Estimates for ideal, clean interfaces

## Ba4As2O(001)/Rb2TeCl6(100) interface
ML-estimated r2SCAN+rVV10 results
work of interfacial separation: 0.25 J m-2

## P63/mmc Zr(0001) on Fmmm Rb2P3(111)
ML-estimated r2SCAN+rVV10 results
remark: this method failed a lab check: work of separation
work of interfacial separation: 2.11 J m-2

## Ce(111) on ZnGa2O4(001) (spinel structure)
ML-estimated r2SCAN+rVV10 results
remark: this method failed a lab check: a work of adhesion's change between two substrates
work of separation (WoS): 2.05 J m-2

## Rh(110)/Ti3B4(001) interface
ML-estimated r2SCAN+rVV10 results
work of interfacial separation: 5.12 J m-2

## interface between Ca(001) and OsO2(110)
ML-estimated r2SCAN+rVV10 results
remark: this method has passed no lab check, and failed one on pairs that react
work of separation (WoS): 3.31 J m-2

## Pnnm CuSe2(010) on Fm-3m PtIn2(110)
ML-estimated r2SCAN+rVV10 results
work of interfacial separation: 1.3 J m-2

## Fm-3m Cu(100) on I41/a CaMoO4(101)
ML-estimated r2SCAN+rVV10 results
remark: this method failed a lab check: work of separation
work of interfacial separation: 0.81 J m-2

## Ag2SiO3(010)/BeF2(10-10) interface
ML-estimated r2SCAN+rVV10 results
work of interfacial separation: 1.3 J m-2

## Co2FeAl(110)/Pt3Ge(101) interface
ML-estimated r2SCAN+rVV10 results
work of interfacial separation: 3.68 J m-2

## Im-3m K(111) on P-3m1 Tm2O2S(0001)
ML-estimated r2SCAN+rVV10 results
remark: this method failed a lab check: work of separation
work of interfacial separation: 0.82 J m-2

## BaTe2(112)/CdO(100) interface
ML-estimated r2SCAN+rVV10 results
work of interfacial separation: 0.78 J m-2

## F-43m GaAs(110) on I41/amd BaCu2O2(100)
ML-estimated r2SCAN+rVV10 results
work of interfacial separation: 0.65 J m-2

## CaZn2P2(0001)/Cu2HgSiS4(110) interface
ML-estimated r2SCAN+rVV10 results
work of interfacial separation: 0.47 J m-2

## Pm-3m LaCd(100) on P-6m2 WN(10-12)
ML-estimated r2SCAN+rVV10 results
work of interfacial separation: 3.16 J m-2

## interface between Ag(001) and LaInO3(010)
ML-estimated r2SCAN+rVV10 results
remark: this method failed a lab check: a work of adhesion's change between two substrates
work of separation (WoS): 1.62 J m-2

## Pnma TiB(001) on Fm-3m TaC(100)
ML-estimated r2SCAN+rVV10 results
work of interfacial separation: 4.18 J m-2

## Fm-3m SnF3(110) on P63/mmc WSe2(0001)
ML-estimated r2SCAN+rVV10 results
work of interfacial separation: 0.17 J m-2

## interface between Li(110) and tetragonal zirconia-structured ZrO2(101)
ML-estimated r2SCAN+rVV10 results
remark: this method failed a lab check: a work of adhesion's change between two substrates
work of separation (WoS): 1.33 J m-2

## Zr9S2(001)/WP2(010) interface
ML-estimated r2SCAN+rVV10 results
work of interfacial separation: 4.06 J m-2

## Hf5Si3(10-10)/TlBiTe2(10-14) interface
ML-estimated r2SCAN+rVV10 results
remark: this method failed a lab check: work of separation
work of interfacial separation: 2.31 J m-2

## Fm-3m Yb(110) on I-42d CuGaS2(110)
ML-estimated r2SCAN+rVV10 results
remark: this method failed a lab check: work of separation
work of interfacial separation: 2.06 J m-2

## P4/mmm TiAlN2(001) [rock salt (100)] on R-3m LiRhO2(10-14)
ML-estimated r2SCAN+rVV10 results
remark: this method failed a lab check: work of separation
work of interfacial separation: 4.42 J m-2

## Ti2N(110)/Rh2P(111) interface
ML-estimated r2SCAN+rVV10 results
work of interfacial separation: 4.44 J m-2

## BaNbO3(100)/ThGe(100) interface
ML-estimated r2SCAN+rVV10 results
work of interfacial separation: 1.51 J m-2